Estimates, from a fitted model

Table. ML-estimated work function Φ [eV].
Nd0.2Pr0.8B5.87 | 2.85
Cl5Ge4 | 4.84
V0.97Cr0.03 | 4.23
Dy0.5Ti0.5 | 3.48
PrB2.935O2.935 | 3.69
Pm-3m Ce0.94Sr0.06B6.2 | 2.54
Xe0.75Sn0.25 | 3.62
KFeAs | 2.15
AlZn | 4.27
Na2SrSiS4 | 4.66
Ag3PS3 | 5.30
Eu28In11 | 2.69
elemental fluorine | 6.54
Si0.999Bi0.001 | 4.86
Ti0.97Mo0.03 | 4.21
R-3m Bi1.75Sb0.25Te1.5Se1.5 | 5.21
Ag2Ru | 4.62
CeO1.465S4.395 | 4.47
Er0.5Pr0.5 | 3.05
S2In | 4.78
ZrS1.37Se0.63 | 5.29
Tb0.96Er0.04B4 | 3.56
PtI | 4.75
Ca0.1Mg0.9Se | 4.70
MgSi | 3.89
LaNi4 | 3.72
RuW2C3 | 4.92
LaTeBr | 4.41
S3P | 5.17
SiB11H15C4I6 | 4.70
Cs2NbSeF11 | 5.62
K0.9Rb0.1YGeS4 | 4.53